{"formula": "melt-quenched amorphous Ge0.13Sb0.13Te0.74", "xc": "ML-r2SCAN+D3", "remark": "a learned potential made the glass", "estimated gap without tail states [eV]": 0.9}
{"formula": "melt-quenched amorphous SiAlTiOxNy (Si:Al:Ti = 72:27:1, O:N = 91:9)", "xc": "ML-HSE", "remark": "a learned potential made the glass", "estimated gap with tail states [eV]": 4.7}
{"formula": "melt-quenched amorphous Al0.66Ta0.21Sr0.08Si0.05O1.695", "xc": "ML-HSE", "remark": "a learned potential made the glass", "estimated gap with tail states [eV]": 5.2}
{"formula": "melt-quenched amorphous La0.55Si0.41Ta0.04O1.745", "xc": "ML-r²SCAN", "remark": "a learned potential made the glass", "estimated gap with tail states [eV]": 4.4}
{"formula": "melt-quenched amorphous Ge0.15Te0.12Se0.73", "xc": "ML-HSE", "remark": "a learned potential made the glass", "estimated gap without tail states [eV]": 2.1}
{"formula": "melt-quenched amorphous Si0.09Sb0.14Te0.6Se0.17", "xc": "ML-r2SCAN+D3", "remark": "a learned potential made the glass", "estimated gap without tail states [eV]": 1.1}
{"formula": "amorphous As90Al10 oxide", "xc": "ML-r²SCAN", "remark": "a learned potential made the glass", "estimated gap with tail states [eV]": 3.3}
{"formula": "melt-quenched amorphous Ga0.28Si0.07Sb0.04Se0.3S0.31", "xc": "ML-r2SCAN+D3", "remark": "a learned potential made the glass", "estimated gap without tail states [eV]": 2.1}
{"formula": "melt-quenched amorphous Ga0.37Ge0.32Si0.11As0.2", "xc": "ML-r2SCAN+D3", "remark": "a learned potential made the glass", "estimated gap without tail states [eV]": 1.6}
{"formula": "amorphous As43S12Se26Te19", "xc": "ML-HSE", "remark": "a learned potential made the glass", "estimated gap without tail states [eV]": 1.9}
{"formula": "melt-quenched amorphous Sr0.44Ta0.22Si0.19Sc0.15O1.595", "xc": "ML-r²SCAN", "remark": "a learned potential made the glass", "estimated gap with tail states [eV]": 4.1}
{"formula": "melt-quenched amorphous LaSiOxNy (La:Si = 56:44, O:N = 94:6)", "xc": "ML-r²SCAN", "remark": "a learned potential made the glass", "estimated gap with tail states [eV]": 4.0}
{"formula": "amorphous Ge15Ga6Sb69Se10", "xc": "ML-r2SCAN+D3", "remark": "a learned potential made the glass", "estimated gap without tail states [eV]": 1.0}
{"formula": "amorphous Si51Sc26Nb23 oxide", "xc": "ML-HSE", "remark": "a learned potential made the glass", "estimated gap with tail states [eV]": 4.8}
{"formula": "melt-quenched amorphous AlTaOxNy (Al:Ta = 73:27, O:N = 86:14)", "xc": "ML-HSE", "remark": "a learned potential made the glass", "estimated gap with tail states [eV]": 4.2}
{"formula": "amorphous Al41Mg36Ge23 oxide", "xc": "ML-HSE", "remark": "a learned potential made the glass", "estimated gap with tail states [eV]": 4.7}